formula  symmetry  system  theory  result
HfTi$_{3}$C$_{4}$  C2/m, monoclinic  -  ML-DFT (r2SCAN)  Re(ε) at 633 nm 4.9
Ba$_{2}$SrHf$_{3}$F$_{18}$  P2$_{1}$/m, monoclinic  calculated at 300 K  ML-DFT (r2SCAN)  volumetric heat capacity at constant volume 2.48 MJ/(m³ K)